Reminder to self: ML-estimated lattice parameter of Co₃.₇₂Pd₁.₂₈Zn₈ (space group I-43m) = 8.94 Å.